Estimates, from a fitted model

Columns: ML-estimated bandgap [eV]; ML-estimated bulk modulus B [GPa]; ML-estimated formation energy [eV/atom]; ML-estimated shear modulus [gigapascals]
Rb2Sn0.97Ga0.03I5.97 is 1.28, 11, -1.01, 4.87
AlBSiO4 [Pnma, no. 62] is 6.94, 120, -3.00, 74
KPr0.4La0.6SiSe4 is 2.66, 25, -1.46, 13.9
LiMg4P3 is 2.01, 54, -0.86, 38.3
Eu3Ag3PbS7 is 1.28, 58, -1.25, 24.3
KLi2Nb3Bi4O15 is 3.29, 70, -2.15, 38.5
Cs2SeBr4I2 is 1.76, 13, -0.98, 6.5
Rb2Sr(CO3)2 is 6.23, 39, -2.22, 17.6
Bi4Te3SeBr4 is 0.67, 24, -0.45, 10.7
K4YIn9S17 is 2.54, 30, -1.08, 15.3
Eu0.9NaSe2Fe0.1 is 1.38, 39, -1.65, 18.3
Cu1.87Li0.13ZnSiS4 is 3.00, 90, -0.75, 33.9
RbSm2Ag3S5 is 2.20, 53, -1.36, 24.4
TlAg0.97Li0.03S2 is 1.36, 43, -0.20, 12.8
W0.15Cr0.85BrO is 1.66, 30, -1.66, 24.1
As0.01P1.99Pd3S8 [P-3m1, no. 164] is 2.17, 17, -0.38, 10.4
Co0.96Zn0.04PSe is 0.47, 140, -0.50, 99
Ce3InCoS7 is 1.66, 60, -1.78, 27.0
Cs0.98Tl0.02Rb0.89Cl3 is 2.95, 11, -1.85, 4.51
NaAg2BiS3 is 1.45, 36, -0.47, 14.3
Y8CrIO13 is 3.24, 140, -3.62, 63
NaV4Ag11O16 is 2.10, 70, -1.26, 15.0
EuNO4 is 3.25, 67, -1.69, 27.4
CaK2Nb2O7 is 3.60, 90, -2.88, 53
CoSb2PO7 is 2.95, 57, -1.79, 31.2
Ba2Si0.5C0.5 is 0.69, 25, -0.22, 11.1
Cs2ZrAg2S4 is 2.85, 25, -1.23, 14.6
Cu0.5GePb1.75S3.94Te0.06 is 1.53, 38, -0.49, 18.6
CaTi0.05P0.95Se3 is 2.20, 35, -1.06, 16.9
EuPdCuS3 is 1.01, 76, -1.12, 27.0
Rb2In2PbSe6 is 1.87, 18, -0.86, 10.5
K0.6Na0.4ErSe2 is 3.06, 42, -1.94, 25.6